{"compound": "N11H11BrO3", "space_group": "P21", "method": "ML-r2SCAN + spin-orbit coupling", "r2SCAN gap with the coupling [eV]": 2.52}
{"compound": "PbHF2", "space_group": "No. 12", "method": "ML-r2SCAN + spin-orbit coupling", "r2SCAN gap with the coupling [eV]": 3.90}
{"compound": "LaAlTe3", "space_group": "No. 40", "method": "ML-r2SCAN + spin-orbit coupling", "r2SCAN gap with the coupling [eV]": 1.18}
{"compound": "Rb2SrBeH6", "space_group": "No. 11", "method": "ML-r2SCAN + spin-orbit coupling", "r2SCAN gap with the coupling [eV]": 3.98}
{"compound": "Ba3SrMo4O16", "space_group": "No. 1", "method": "ML-r2SCAN + spin-orbit coupling", "r2SCAN gap with the coupling [eV]": 4.36}
{"compound": "Ba5Cu2S6", "space_group": "No. 55", "method": "ML-r2SCAN + spin-orbit coupling", "r2SCAN gap with the coupling [eV]": 1.18}
{"compound": "CsKMg2Sb2", "space_group": "No. 99", "method": "ML-r2SCAN + spin-orbit coupling", "r2SCAN gap with the coupling [eV]": 1.33}
{"compound": "Ba2TiNb2WO12", "space_group": "No. 1", "method": "ML-r2SCAN + spin-orbit coupling", "r2SCAN gap with the coupling [eV]": 3.36}
{"compound": "Sr4Co2Cu3H10F3", "space_group": "Pmc21", "method": "ML-r2SCAN + spin-orbit coupling", "r2SCAN gap with the coupling [eV]": 0.71}
{"compound": "C4H16La2N2Sn7Sb2", "space_group": "No. 15", "method": "ML-r2SCAN + spin-orbit coupling", "r2SCAN gap with the coupling [eV]": 1.30}
{"compound": "Pb2P2O5", "space_group": "No. 14", "method": "ML-r2SCAN + spin-orbit coupling", "r2SCAN gap with the coupling [eV]": 2.91}
{"compound": "P17H16N4Zn", "space_group": "No. 2", "method": "ML-r2SCAN + spin-orbit coupling", "r2SCAN gap with the coupling [eV]": 2.01}
{"compound": "P4H14MoN2O4", "space_group": "No. 2", "method": "ML-r2SCAN + spin-orbit coupling", "r2SCAN gap with the coupling [eV]": 1.66}
{"compound": "Na7O2BrF2", "space_group": "No. 139", "method": "ML-r2SCAN + spin-orbit coupling", "r2SCAN gap with the coupling [eV]": 2.53}
{"compound": "Ba2ZrSe2S2", "space_group": "No. 139", "method": "ML-r2SCAN + spin-orbit coupling", "r2SCAN gap with the coupling [eV]": 0.67}
{"compound": "LiBSe2", "space_group": "P21", "method": "ML-r2SCAN + spin-orbit coupling", "r2SCAN gap with the coupling [eV]": 2.36}
{"compound": "Cs4La3YS8", "space_group": "R-3m", "method": "ML-r2SCAN + spin-orbit coupling", "r2SCAN gap with the coupling [eV]": 2.60}
{"compound": "C10H17Cl3O5", "space_group": "No. 2", "method": "ML-r2SCAN + spin-orbit coupling", "r2SCAN gap with the coupling [eV]": 4.58}
{"compound": "C4H10FAsO3", "space_group": "No. 4", "method": "ML-r2SCAN + spin-orbit coupling", "r2SCAN gap with the coupling [eV]": 5.53}
{"compound": "TlSrO2Cl", "space_group": "No. 11", "method": "ML-r2SCAN + spin-orbit coupling", "r2SCAN gap with the coupling [eV]": 2.41}
{"compound": "C10H8O6Hg", "space_group": "No. 15", "method": "ML-r2SCAN + spin-orbit coupling", "r2SCAN gap with the coupling [eV]": 3.12}
{"compound": "Rh2Cd3H12", "space_group": "No. 60", "method": "ML-r2SCAN + spin-orbit coupling", "r2SCAN gap with the coupling [eV]": 2.46}
{"compound": "CTGS (Ca3Ga3TaSi2O14)", "space_group": "No. 150", "method": "ML-r2SCAN + spin-orbit coupling", "r2SCAN gap with the coupling [eV]": 4.76}
{"compound": "C20H18ZnN2O10", "space_group": "No. 2", "method": "ML-r2SCAN + spin-orbit coupling", "r2SCAN gap with the coupling [eV]": 2.33}
{"compound": "Sr3O2Se", "space_group": "No. 139", "method": "ML-r2SCAN + spin-orbit coupling", "r2SCAN gap with the coupling [eV]": 2.95}
{"compound": "Ba4Mg2W2SO13", "space_group": "No. 14", "method": "ML-r2SCAN + spin-orbit coupling", "r2SCAN gap with the coupling [eV]": 1.84}
{"compound": "BaSrPb2F12", "space_group": "P-1", "method": "ML-r2SCAN + spin-orbit coupling", "r2SCAN gap with the coupling [eV]": 3.67}
{"compound": "Li3Ca5Pa5Ag2S20", "space_group": "No. 13", "method": "ML-r2SCAN + spin-orbit coupling", "r2SCAN gap with the coupling [eV]": 1.03}
{"compound": "Tl3LuY2Te6", "space_group": "No. 12", "method": "ML-r2SCAN + spin-orbit coupling", "r2SCAN gap with the coupling [eV]": 0.60}
{"compound": "PbUBr6", "space_group": "C2/c", "method": "ML-r2SCAN + spin-orbit coupling", "r2SCAN gap with the coupling [eV]": 0.93}
{"compound": "KGd(SO4)2", "space_group": "C2/m", "method": "ML-r2SCAN + spin-orbit coupling", "r2SCAN gap with the coupling [eV]": 4.85}
{"compound": "Zn2Ag4SnGeS8", "space_group": "No. 11", "method": "ML-r2SCAN + spin-orbit coupling", "r2SCAN gap with the coupling [eV]": 0.85}